ML-r2SCAN+rVV10 with HSE06 band edges predicts that a film of NaCl(100) [Fm-3m] on WSe2(0001) [P63/mmc], lattice match 2 has a valence band lineup (film measured from the substrate) of -2.52 eV.